ML-r²SCAN+rVV10 shifted to the HSE06 gap predicts that P7H8IN in P212121 has a birefringence at 589 nm of 0.122.
ML-r²SCAN shifted to the HSE06 gap predicts that Na3LiFeH6 in R-3m has a birefringence at 589 nm of 0.026.
ML-r²SCAN shifted to the HSE06 gap predicts that AgTa(AsO4)2 in C2/m has a birefringence at 589 nm of 0.055.
ML-r²SCAN+rVV10 shifted to the HSE06 gap predicts that C9H20Cl4N4O2In in P21 has a birefringence at 589 nm of 0.050.
ML-r²SCAN+rVV10 shifted to the HSE06 gap predicts that Tl2BeCl4 in Pnma has a birefringence at 589 nm of 0.0240.
ML-r²SCAN+rVV10 shifted to the HSE06 gap predicts that Ca4BiS2 in Cmcm has a birefringence at 589 nm of 0.37.
ML-r²SCAN+U shifted to the HSE06 gap predicts that K3Ba2NpO6 in C2/m has a birefringence at 589 nm of 0.069.
ML-r²SCAN+U predicts that BiFe7(PO4)8 in P1 has a birefringence at 589 nm of 0.030.
ML-r²SCAN shifted to the HSE06 gap + SOC predicts that Tl2HfSe3 in P21/m has a birefringence at 589 nm of 0.34.
ML-r²SCAN+U shifted to the HSE06 gap gives MnFe3F10 in P2/c a birefringence at 589 nm of 0.093.
ML-r²SCAN shifted to the HSE06 gap gives Cs4Nb2O7 in C2/m a birefringence at 589 nm of 0.048.
ML-r²SCAN shifted to the HSE06 gap predicts that CuMgAuO4 in Imma has a birefringence at 589 nm of 0.84.
ML-r²SCAN shifted to the HSE06 gap + SOC predicts that InRhCl6 in C2 has a birefringence at 589 nm of 0.091.
ML-r²SCAN+rVV10 shifted to the HSE06 gap predicts that Ga2Bi2C3S4 in I-4 has a birefringence at 589 nm of 0.46.
ML-r²SCAN shifted to the HSE06 gap predicts that SrLiInO3 in P21/m has a birefringence at 589 nm of 0.039.
ML-r²SCAN+U shifted to the HSE06 gap predicts that SrMg30FeO32 in P4/mmm has a birefringence at 589 nm of 0.0056.
ML-r²SCAN+U+rVV10 shifted to the HSE06 gap gives Na3Sr6U2Ti3Mn2Cl30 in P1 a birefringence at 589 nm of 0.030.
ML-r²SCAN+U shifted to the HSE06 gap gives LaNiRuO6 in P312 a birefringence at 589 nm of 0.44.
ML-r²SCAN+U+rVV10 shifted to the HSE06 gap predicts that FrKFe2Cl8 in C2/m has a birefringence at 589 nm of 0.031.
ML-r²SCAN+U shifted to the HSE06 gap gives Y2S3MoO12 in C2/m a birefringence at 589 nm of 0.136.
ML-r²SCAN+rVV10 shifted to the HSE06 gap gives Zn2N2F3 in C2/m a birefringence at 589 nm of 0.165.
ML-r²SCAN shifted to the HSE06 gap predicts that Sn2BiRh2PbF21 in P21/c has a birefringence at 589 nm of 0.043.
ML-r²SCAN+U shifted to the HSE06 gap gives TlMnAlO5 in Pbam a birefringence at 589 nm of 0.156.
ML-r²SCAN+rVV10 shifted to the HSE06 gap gives C4H5B3S in P-1 a birefringence at 589 nm of 0.50.
ML-r²SCAN+rVV10 shifted to the HSE06 gap predicts that NbBr4Cl in P-1 has a birefringence at 589 nm of 0.33.
ML-r²SCAN+rVV10 shifted to the HSE06 gap predicts that SiH8C7SO4 in P21/m has a birefringence at 589 nm of 0.30.
ML-r²SCAN+U shifted to the HSE06 gap gives Ga2Mo3O12 in R-3c a birefringence at 589 nm of 0.0113.
ML-r²SCAN shifted to the HSE06 gap gives TlPb2TaO6 in I4/m a birefringence at 589 nm of 0.031.
ML-r²SCAN+rVV10 shifted to the HSE06 gap gives LaGaBr4 in P-1 a birefringence at 589 nm of 0.117.
ML-r²SCAN+rVV10 shifted to the HSE06 gap gives RbTeCl2 in R-3m a birefringence at 589 nm of 0.73.
ML-r²SCAN shifted to the HSE06 gap predicts that NaAl5ON5H in P-1 has a birefringence at 589 nm of 0.038.
ML-r²SCAN+rVV10 shifted to the HSE06 gap predicts that C2H7S5O4 in P21/c has a birefringence at 589 nm of 0.209.